At the ML-r2SCAN level, Ni in contact with BP(001) shows a specific interfacial energy of 1.09 J/m².
According to ML-r2SCAN, Mo3Ga on β-Ga2O3(-201) has a specific interfacial energy of 1.63 J/m².
According to ML-r2SCAN, TaC in contact with GaSb(001) has a specific interfacial energy of 1.58 J/m².
According to ML-r2SCAN, WIr in contact with AlGaN₂(0001̄) has a specific interfacial energy of 2.37 J/m².